The (101) surface of H3AlP2O8 (space group P-1) was studied in ML-DFT (r2SCAN), where its E$_{vac}$ − E$_{VBM}$ equals 7.98 eV. The (10$\bar{1}$0) surface of Ca$_2$Y$_2$Te$_5$ (space group P$\bar{3}$m1) was studied in ML-DFT (r2SCAN), where its E$_{vac}$ − E$_{VBM}$ equals 5.06 eV. Within ML-DFT (r2SCAN), the (010) surface of Na$_3$PO$_4$ (tribasic sodium phosphate) (space group Pmn2$_1$) is found to have an E$_{vac}$ − E$_{VBM}$ of 4.76 eV. Within ML-r²SCAN+rVV10, the (31-1) surface of Sr2V2ZnAg2As2S10 (space group C2/m) is found to have an E$_{vac}$ − E$_{VBM}$ of 4.89 eV. Within ML-r²SCAN+rVV10, the (111) surface of Na2ZnTe (space group Fm-3m) is found to have an E$_{vac}$ − E$_{VBM}$ of 3.34 eV. The (011) surface of ZnN$_2$O$_4$ (space group P2$_1$/c) was studied in ML-DFT (r2SCAN), where its E$_{vac}$ − E$_{VBM}$ equals 7.00 eV. Within ML-DFT (r2SCAN), the (010) surface of low-temperature trilithium arsenate is found to have an E$_{vac}$ − E$_{VBM}$ of 6.68 eV. The (100) surface of AgFeS$_2$ (silver iron disulfide) (space group I$\bar{4}$2d) was studied in ML-DFT (r2SCAN), where its E$_{vac}$ − E$_{VBM}$ equals 6.08 eV. Within ML-DFT (r2SCAN), the (221) surface of Cr$_7$O$_8$ (space group Cmmm) is found to have an E$_{vac}$ − E$_{VBM}$ of 3.78 eV. The (203) surface of Sr3Ga2O6 (space group Cmce) was studied in ML-r²SCAN+D4, where its E$_{vac}$ − E$_{VBM}$ equals 4.53 eV. Within ML-DFT (r2SCAN), the (100) surface of BaLi$_7$SiSbO$_9$ (space group P$\bar{1}$) is found to have an E$_{vac}$ − E$_{VBM}$ of 4.80 eV. Within ML-r²SCAN+rVV10, the (021) surface of ZrSnS$_4$ (space group P2$_1$) is found to have an E$_{vac}$ − E$_{VBM}$ of 6.29 eV. The (01$\bar{2}$) surface of Li$_3$NiFe$_4$O$_8$ (space group P1) was studied in ML-r²SCAN+U, where its E$_{vac}$ − E$_{VBM}$ equals 4.49 eV. Within ML-r²SCAN+rVV10, the (110) surface of ordered BeTe$_{0.25}$Se$_{0.75}$ (space group Aem2) is found to have an E$_{vac}$ − E$_{VBM}$ of 6.02 eV. The (10$\bar{1}$) surface of AuGeNbO$_5$ (space group Cm) was studied in ML-r²SCAN+rVV10, where its E$_{vac}$ − E$_{VBM}$ equals 6.33 eV. Within ML-r²SCAN+rVV10, the (110) surface of CaAl2SnAs4 (space group I-42m) is found to have an E$_{vac}$ − E$_{VBM}$ of 5.08 eV. Within ML-DFT (r2SCAN), the (010) surface of CsKPdC$_2$ (space group C2/m) is found to have an E$_{vac}$ − E$_{VBM}$ of 2.43 eV. The (100) surface of Rb4ScPd2I4Br11 (space group P2) was studied in ML-r²SCAN+rVV10, where its E$_{vac}$ − E$_{VBM}$ equals 6.31 eV. The (102) surface of K$_2$HgSnSe$_4$ (space group I$\bar{4}$2m) was studied in ML-r²SCAN+rVV10, where its E$_{vac}$ − E$_{VBM}$ equals 4.82 eV. The (210) surface of Zn$_4$S$_2$Te$_3$ (space group P222$_1$) was studied in ML-r²SCAN+rVV10, where its E$_{vac}$ − E$_{VBM}$ equals 5.48 eV. Within ML-DFT (r2SCAN), the (10$\bar{1}$2) surface of Sn$_2$TaF$_9$ (space group P$\bar{3}$m1) is found to have an E$_{vac}$ − E$_{VBM}$ of 7.57 eV. The (11$\bar{2}$0) surface of ordered Mg$_{0.2}$Zn$_{0.8}$Te (space group P3m1) was studied in ML-DFT (r2SCAN), where its E$_{vac}$ − E$_{VBM}$ equals 5.58 eV. The (010) surface of Li2MoO4 (space group Fddd) was studied in ML-DFT (r2SCAN), where its E$_{vac}$ − E$_{VBM}$ equals 7.82 eV. The (100) surface of H$_2$SeO$_4$ (space group P2$_1$/c) was studied in ML-r²SCAN+D4, where its E$_{vac}$ − E$_{VBM}$ equals 8.70 eV.